These calculated values have been blurred a little, so none is exact.

For the valence-band edge of GaAs$_{0.125}$P$_{0.875}$ above that of AlP of the junction between GaAs$_{1-x}$P$_{x}$ (x = 0.875) and AlP on a (001) GaAs$_{0.1875}$P$_{0.8125}$ substrate, approximate HSE06 + SOC yields about 0.75 eV.
Evaluating the valence-band edge of In$_{0.5625}$Al$_{0.4375}$Sb above that of In$_{0.1875}$Ga$_{0.8125}$Sb for the junction between In$_{x}$Al$_{1-x}$Sb (x = 0.5625) and In$_{x}$Ga$_{1-x}$Sb (x = 0.1875) on a (110) InAs$_{0.5625}$Sb$_{0.4375}$ substrate with approximate HSE06 + SOC gives -0.14 eV.
The entry for BaHf0.25Ti0.75O3/LaScO3 on LaScO3(001) records the approximate dielectric-dependent hybrid + SOC valence-band edge of BaHf$_{0.25}$Ti$_{0.75}$O$_{3}$ above that of LaScO$_{3}$ as 0.08 eV.
For the junction between GaAs and In$_{0.5625}$Al$_{0.0625}$Ga$_{0.375}$P on a (001) GaAs substrate, the valence-band edge of GaAs above that of In$_{0.5625}$Al$_{0.0625}$Ga$_{0.375}$P expected from approximate HSE06 + SOC is about 0.6 eV.
The valence-band edge of GaP above that of AlAs$_{0.25}$P$_{0.75}$ that approximate HSE06 + SOC assigns to the junction between GaP and AlAs$_{1-x}$P$_{x}$ (x = 0.75) on a (001) GaP substrate is 0.27 eV.
If approximate HSE06 + SOC is used for the junction between Hg$_{x}$Cd$_{1-x}$S (x = 0.6875) and MgS$_{1-x}$Se$_{x}$ (x = 0.875) on a (001) InP substrate, the resulting valence-band edge of Hg$_{0.6875}$Cd$_{0.3125}$S above that of MgS$_{0.125}$Se$_{0.875}$ is about 0.99 eV.
Going by approximate HSE06 + SOC, the valence-band edge of In$_{0.4375}$Ga$_{0.5625}$Sb above that of InAs for the junction between In$_{x}$Ga$_{1-x}$Sb (x = 0.4375) and InAs on a (110) InAs substrate should be about 0.85 eV.
This section concerns the junction between AlSb and In$_{x}$Al$_{1-x}$Sb (x = 0.1875) on a (110) InAs substrate, whose valence-band edge of AlSb above that of In$_{0.1875}$Al$_{0.8125}$Sb in approximate HSE06 + SOC is about -0.11 eV.
For reference, the approximate HSE06 + SOC valence-band edge of ZnSe$_{0.5625}$Te$_{0.4375}$ above that of Zn$_{0.9375}$Mg$_{0.0625}$S$_{0.1875}$Se$_{0.8125}$ for the junction between ZnSe$_{1-x}$Te$_{x}$ (x = 0.4375) and Zn$_{0.9375}$Mg$_{0.0625}$S$_{0.1875}$Se$_{0.8125}$ on a (001) GaAs substrate is 0.9 eV.
Within approximate HSE06 + SOC, the valence-band edge of In$_{0.5625}$Ga$_{0.4375}$P above that of Al$_{0.5625}$Ga$_{0.4375}$As for the junction between In$_{x}$Ga$_{1-x}$P (x = 0.5625) and Al$_{x}$Ga$_{1-x}$As (x = 0.5625) on a (001) AlP$_{0.625}$Sb$_{0.375}$ substrate comes to -0.3 eV.
